Estimates for ideal, clean interfaces

crystal; functional; remark; work of separation W_sep [J m-2]
cubic ScPt3 (111)/ilmenite-type CaSnO3 (0001) junction; ML-predicted r2SCAN+rVV10; this method failed a lab check: work of separation; 1.5
orthorhombic Mg2SiO4 (100)/cubic PbTe (100) junction; ML-predicted r2SCAN+rVV10; -; 0.6